Approximate values: calculated results with some random noise added.

Approximate HSE06 hybrid DFT predicts the metastable donor ionization energy (+/0) for a Si self-interstitial (Siᵢ) in silicon-I to be 0.17 eV.
Our approximate r²SCAN (VASP, relaxed) estimate of the ΦBn shift for the As-on-Si defect in atomic layer 4 (site 1, next to 4 Si atoms) of the Si/amorphous Ti₀.₅₀Si₀.₅₀ junction, sample 3 is -0.27 eV.
Here the valence-band edge of HfSSe above that of GaS for the GaS/HfSSe vdW heterojunction (remark: this method failed a lab check: barrier for holes) is given by approximate r²SCAN+rVV10 with HSE06 band edges as about 0.69 eV.
Note that the approximate HSE06 hybrid DFT binding energy of the complex (neutral pair from neutral constituents, > 0 is attractive) for Ga-site C adjacent to Ga-site Mg (C(Ga)–Mg(Ga)) in wurtzite gallium(III) nitride (P6₃mc) is 3.63 eV.
Our approximate r2SCAN meta-GGA estimate of the energy of the highest saddle point for an impurity jump for V(As)-mediated P(As) diffusion in ordered zinc-blende In₀.₅Ga₀.₅As (singly positive) is 2.79 eV.
For C migration by the interstitial mechanism in BN (P63/mmc, hexagonal, charge 0, unpaired electrons: 2), we find the approximate r2SCAN meta-GGA 3D migration energy Em (upper bound) to be 2.34 eV.
What does approximate r2SCAN meta-GGA give for the segregation energy relative to bulk germanium of the Ge/Si(110) heterojunction with In on an interfacial Ge or Si site (0.8×10¹⁴ per cm²)? about -0.1 eV.
If approximate HSE06 hybrid DFT is used for V(Zn)-mediated Sc(Zn) diffusion in wurtzite zinc(II) oxide (singly negative), the resulting migration barrier within the (0 0 1) plane is about 1.17 eV.
Evaluating the binding energy of the complex (neutral pair from neutral constituents, > 0 is attractive) for P on Si's site next to a vacancy of C in 3C-SiC (F-43m) with approximate HSE06 hybrid DFT gives 1.2 eV.
In the case of substitutional Ge adjacent to F at an interstitial site (Ge(Si)–Fᵢ) in silicon-I, the binding energy of the complex (Ge(Si)⁰ + Fᵢ⁻ -> (Ge(Si)-Fᵢ)⁻, > 0 is attractive) from approximate r2SCAN meta-GGA is about 0.27 eV.
